Estimated by a model fitted to DFT

Fm-3m VN(100) on Fm-3m PbS(110) was studied in surrogate r²SCAN+rVV10 (remark: this method failed a lab check: work of separation), where its W$_{sep}$ equals 0.88 J/m2.
Ni$_2$In$_3$(10$\bar{1}$0) [P$\bar{3}$m1] deposited on NbRu(111) [P4/mmm] was studied in surrogate r²SCAN+rVV10, where its W$_{sep}$ equals 3.63 J/m2.
KAlF$_4$(001) [P4/mbm] deposited on PbTe(100) [Fm$\bar{3}$m] was studied in surrogate r²SCAN+rVV10, where its W$_{sep}$ equals 0.16 J/m2.
Within surrogate r²SCAN+rVV10, TiB$_2$(10$\bar{1}$1) [P6/mmm] deposited on BaAgSb(11$\bar{2}$0) [P6$_3$/mmc] (remark: this method failed a lab check: work of separation) is found to have a W$_{sep}$ of 1.59 J/m2.
Os(10$\bar{1}$0) [P6$_3$/mmc] deposited on CoSn$_2$(100) [I4/mcm] was studied in surrogate r²SCAN+rVV10, where its W$_{sep}$ equals 3.04 J/m2.
Ti$_5$Se$_4$(100) [I4/m] deposited on PdGa(110) [P2$_1$3] was studied in surrogate r²SCAN+rVV10, where its W$_{sep}$ equals 1.36 J/m2.
Hf$_2$Si(001) [I4/mcm] deposited on RbCl(100) [Fm$\bar{3}$m] was studied in surrogate r²SCAN+rVV10 (remark: this method failed a lab check: work of separation), where its W$_{sep}$ equals 0.49 J/m2.
Within surrogate r²SCAN+rVV10, Bi$_2$Ru$_2$O$_7$(100) [Fd$\bar{3}$m] deposited on VIr$_3$(100) [Pm$\bar{3}$m] is found to have a W$_{sep}$ of 2.77 J/m2.